Surrogate-model predictions

Compound	Space group	System	Theory	Result
monoclinic HfO2	-	In-on-Hf substitution next to a single B atom replacing Hf	surrogate HSE06	neutral-state association energy 1.3 eV
anatase TiO2	I41/amd	single Sr atom replacing Ti immediately neighbouring Nb on the Ti sublattice	estimated HSE06	binding energy (positive if they attract) (Nb_Ti(+1) + Sr_Ti(+2) → Nb_Ti–Sr_Ti(+3)) -0.14 eV
β-Ga2O3	C2/m	nearest-neighbor pair of a Ti_Ga substitution and a Fe atom occupying a Ga site	surrogate HSE06	binding energy, neutral complex from neutral partners 0.29 eV
monoclinic ZrO2	P21/c	Y_Zr substitutional defect next to a single Mg atom replacing Zr	surrogate HSE06	complex binding energy with E_F at the host's own trapped hole's level 0.72 eV